Q: What does ML-r²SCAN give for Sr3Y2UN6 [C2/m, No. 12]?
A: The formation enthalpy is -1.54 eV/atom.

Q: What does ML-r²SCAN give for KAu(NO3)4 [P21/c, No. 14]?
A: The formation enthalpy is -0.48 eV/atom.

Q: What does ML-r²SCAN give for Pd5In4 [C2/m, No. 12]?
A: The formation enthalpy is -0.54 eV/atom.

Task: estimate the ML-r²SCAN result for Ba15La3Lu2Sb4Rh6O45 [P-1].
Answer: formation enthalpy -2.51 eV/atom